Estimates, from a fitted model

# ML-estimated optical refractive index; ML-estimated formation enthalpy [eV/at.]; ML-estimated polycrystalline Young's modulus [GPa]
AlCdF<sub>3</sub>H<sub>2</sub>O<sub>2</sub> = 1.5, -2.41, 82
Re<sub>0.6</sub>Os<sub>0.4</sub>S<sub>2</sub> (rhenium osmium sulfide) = 3.7, -0.56, 117
monoclinic FeH<sub>12</sub>O<sub>14</sub>Rb<sub>2</sub>Se<sub>2</sub> (P2<sub>1</sub>/c, no. 14) = 1.6, -1.19, 25.9
HO<sub>5</sub>VZn<sub>2</sub> = 1.9, -1.91, 90
SbH6ON3 = 1.7, -0.24, 27.8
Ba<sub>3</sub>I<sub>6</sub>Nb<sub>2</sub>O<sub>32</sub>Pr<sub>6</sub> = 2.0, -2.26, 83
cubic C<sub>4</sub>Na<sub>6</sub>Ni<sub>2</sub>O<sub>16</sub>S (Fd-3, no. 203) = 1.6, -1.79, 72
hexagonal Al<sub>6</sub>Br<sub>3</sub>Ga<sub>5</sub>O<sub>15</sub> (P6<sub>3</sub>/m, no. 176) = 1.8, -2.71, 158
Cs2MnBr6O18 = 1.8, -0.43, 27.0
F<sub>11</sub>H<sub>8</sub>O<sub>2</sub>Te<sub>2</sub>Tl = 1.5, -1.57, 19.2
F<sub>3</sub>FeH<sub>4</sub>N = 1.5, -1.44, 46.3
Al2Na3Ag3F12 = 1.5, -2.80, 65
BaO<sub>5</sub>Te<sub>2</sub> = 2.0, -1.79, 49.8
tetragonal AsH<sub>5</sub>InNO<sub>5</sub> (P4<sub>3</sub>2<sub>1</sub>2, no. 96) = 1.7, -1.09, 43.1
CoCuO<sub>5</sub>SrY = 2.4, -2.38, 178
tetragonal Mn<sub>2</sub>O<sub>8</sub>P<sub>2</sub>Sr (I4<sub>1</sub>cd, no. 110) = 1.7, -2.73, 94
AsB<sub>4</sub>F<sub>9</sub> = 1.4, -2.56, 12.2
O<sub>15</sub>Pb<sub>3</sub>Sr<sub>6</sub>Te = 2.1, -2.21, 126
LiPbF<sub>3</sub> (lithium lead fluoride) = 1.8, -2.67, 74
SbS0.92Hf0.08 (P21/c) = 4.0, -0.39, 45.4
GeIn<sub>2</sub>Li<sub>2</sub>O<sub>6</sub> = 1.9, -2.05, 127
CsHgAuC7F12 = 1.6, -1.33, 12.1